# Values estimated by a neural network

ML-r2SCAN run on orthorhombic Sr2AsO4Br (Pbcm, #57), (011) surface, from the bulk band edges finished: ionization energy = 6.38 eV
ML-r2SCAN+rVV10 run on orthorhombic In(SH)Se (Cmc21, #36) finished: hole mass = 0.80 m_e
ML-r2SCAN with HSE06 band edges run on tetragonal ZnGa2SiAs4 (I-42m, #121), substitutional P impurity at the Si site (PSi), in the growth that favours it most (remark: further charges may be stable) finished: formation energy with Fermi level in mid gap = 1.19 eV
ML-HSE06 run on monoclinic KCaPSe4 (P21/m, #11), (10-1) surface, from the bulk band edges finished: ionization energy = 4.91 eV